| Formula | Symmetry | System | Functional | Remark | Result |
|---|---|---|---|---|---|
| NiSi3P4 | Pmc21 | - | ML-r2SCAN | - | static dielectric constant 16.7 |
| Ti2N(110) covered by Sn(100) | - | - | ML-r²SCAN+rVV10 | this method failed a lab check | work of separation 2.71 J/m² |
| Li2MgMnGe7Au6 | P-43m | - | ML-r2SCAN | - | formation energy -0.17 eV per atom |
| interface between a-Ti0.6B0.4O1.31N0.33 and 4H-SiC | - | - | ML-r²SCAN with hybrid band edges | a learned potential made the glass; this method failed a lab check | electron barrier -0.20 eV |
| Mn2BaNaTe6 | Fm-3m | - | ML-r2SCAN | - | estimated band gap 0.00 eV |
| Ga10CoY2 | I4/mmm | (112) face | ML-r2SCAN | - | work function 4.22 eV |
| trigonal CaMg2N2(0001) on top of tetragonal Sr3SiO5(110) | - | - | ML-r²SCAN+rVV10 with HSE06 band edges | - | valence offset (film less substrate) 1.84 eV |
| In0.0625Al0.9375As/In0.3125Ga0.6875As0.5625P0.4375 on GaAs(110) | - | - | ML-HSE06 + spin-orbit coupling | this method failed a lab check | electron barrier from the first layer into the second -0.13 eV |